These notes report only estimates from a machine-learned model of what the named methods would give, not calculations or measurements. Some random noise has been added.

The short answer is that the ML-predicted r²SCAN bulk-to-interface segregation energy for interstitial chromium at the interface of Ti₃Rh₅ on Si(110) (remark: an idealized interface) is about -2.3 eV.
The entry for a substitutional Sc dopant next to a substitutional Al dopant in elemental silicon records the ML-predicted HSE06 complex binding energy for neutral pair from neutral constituents (> 0 is attractive) as 0.9 eV.
For C on Si's site next to Fe on Zr's site in ZrSiO4 (I41/amd), the ML-predicted HSE06 binding energy Eb (neutral defects, > 0 is attractive) is about 0.9 eV.
Checked the ML-predicted r²SCAN segregation energy for the Pd_i defect at the boundary between Ge(110) and a film of W (remark: an idealized interface) and got -1.6 eV.
Property: segregation energy (dopant energy at the best interface site minus that inside the semiconductor); system: interstitial niobium in the interfacial region of V₃Pt/Ge(110) (remark: an idealized interface); ML-predicted r²SCAN value: about -2.50 eV.
The binding energy E$_b$ (neutral defects, positive = bound) for Cu on Si's site next to interstitial Hf in diamond cubic Si (Fd-3m), according to ML-predicted HSE06, is 2.7 eV.
Our ML-predicted r²SCAN estimate of the relaxed work of separation for an overlayer of Co(0001) on bixbyite-type Y₂O₃(110) with 6.3 atoms of oxygen per square nanometre at the buried interface (remark: not checked against measurements) is about 1.2 J/m^2.
ML-predicted r²SCAN | the Al_Ge substitutional defect at the junction of Pd (fcc) and Ge(001) (remark: an idealized interface) | dopant segregation energy (best interface site relative to the semiconductor interior, negative if the interface is preferred) | -1.0 eV
ML-predicted r²SCAN puts the interface segregation energy (referenced to the dopant inside the semiconductor, negative if the best interface site attracts it) for the Sc₅Pb₃ (relaxed from COD 2310215)/Ge(001) interface with substitutional sulfur (remark: an idealized interface) at -3.7 eV.
The ML-predicted HSE06 result for the complex binding energy (> 0 is attractive) for neutral pair from neutral constituents of a bromine–arsenic defect pair (BrGe–AsSi) in zinc blende SiGe (ordered alloy phase) is 1.3 eV.
Entry for an overlayer of Nb(110) on TiO2-terminated cubic perovskite-type BaTiO₃(001) with a sheet density of 4.2e14 sulfur atoms per cm² at the buried interface (remark: not checked against measurements): ML-predicted r²SCAN work of separation after relaxation = about 0.34 J/m^2.
Checked the ML-predicted r²SCAN+rVV10 relaxed work of separation for an overlayer of V(110) on TiO₂(100) (rutile type) with a sheet density of 3.7e14 oxygen atoms per cm² at the buried interface (remark: this method failed a lab check: a work of adhesion's change between two substrates) and got 2.7 J/m^2.
[ML-predicted r²SCAN] The segregation energy per dopant atom for the a-Al₂O₃/Si(001) heterointerface hosting lithium at an interstitial site (remark: an idealized interface; a learned potential made the glass) is -0.92 eV.
Entry for interstitial sodium trapped by a complex of one vacancy and one Se on adjoining lattice sites in diamond-cubic Ge (Fd3̄m): ML-predicted HSE06 interstitial trapping energy (energy before capture minus energy after, neutral charge states throughout) = 1.7 eV.
We report the ML-predicted HSE06 pair binding energy (neutral defects, energy released on pairing) for an antimony–zinc defect pair (Sb(C)–Zn(Si)) in zinc blende carborundum as about 3.2 eV.
For the impurity-modified work of separation of ilmenite-type MgTiO₃(10-14) coated with Nb(110), with an amount of boron equivalent to 2/3 ML at the boundary (remark: not checked against measurements), ML-predicted r²SCAN yields about 0.9 J/m^2.
For the interface between Ru(0001) and litharge-type PbO(001) containing a sheet density of 1.2e15 sulfur atoms per cm² (remark: this method failed a lab check: a work of adhesion's change between two substrates), ML-predicted r²SCAN+rVV10 gives the relaxed film-substrate work of separation as 0.44 J/m^2.
